monolayer InSe on ZrSiSe by ML-r²SCAN+rVV10 → rigid work of separation 0.28 J m⁻²
Ge/Hg0.0625Mg0.9375S0.5625Se0.4375 on ZnS0.375Se0.625(110) by ML-HSE06 with spin–orbit coupling (remark: this method failed a lab check) → conduction band offset ΔEc (positive if lower in Ge) 0.18 eV